InScO [P2/m] was studied in ML-r2SCAN (remark: without LO-TO splitting), where its highest-frequency Γ mode without LO–TO splitting equals 518 cm^-1.